These calculated values have been blurred a little, so none is exact

Crystal	Space group	Case	Method	Remark	Result
monoclinic gallium oxide	-	O vacancy defect neighboring a Si atom occupying a Ga lattice site (Vac_O–Si_Ga)	approximate hybrid DFT (HSE06)	Si_Ga–v_O(+3) has rearranged away from the named sites	transition level below conduction band (+3/+1) 1.17 eV
monoclinic HfO2	P21/c	Ba on Hf's site next to Sn on Hf's site	approximate hybrid DFT (HSE06)	-	transition level below conduction band (-1/-2) 4.4 eV
cubic cadmium telluride	-	P atom occupying a Te lattice site neighboring an Ag atom occupying a Cd lattice site (P_Te–Ag_Cd)	approximate hybrid DFT (HSE06)	-	transition level below conduction band (-1/-2) 0.04 eV
cubic Sc2O3	Ia-3	F on O's site next to Zr on Sc's site	approximate hybrid DFT (HSE06)	-	transition level below conduction band (-1/-2) 0.24 eV